Surrogate-model predictions for real and hypothetical materials (not first-principles results).

Task: estimate the ML-r2SCAN with hybrid band edges result for the 1L-MoS2–amorphous Sm0.7Zn0.3O1.35 interface (remark: a learned potential made the glass; this method failed a lab check; 4f levels left out).
Answer: ΔEc (insulator relative to the semiconductor) 2.8 eV

Q: What does ML-r2SCAN with hybrid band edges give for the 1L-MoS2–amorphous Sc0.6Zr0.4O1.7 interface (remark: a learned potential made the glass; this method failed a lab check)?
A: The ΔEc (insulator relative to the semiconductor) is 2.4 eV.

Q: What does ML-r2SCAN with hybrid band edges give for amorphous TeCaO4 on monolayer WSe2 (remark: a learned potential made the glass; this method failed a lab check)?
A: The ΔEc (insulator relative to the semiconductor) is 1.0 eV.

Q: What does ML-r2SCAN with hybrid band edges give for the Si–amorphous Al0.7Si0.3O1.65 interface (remark: a learned potential made the glass; this method failed a lab check)?
A: The ΔEc (insulator relative to the semiconductor) is 1.9 eV.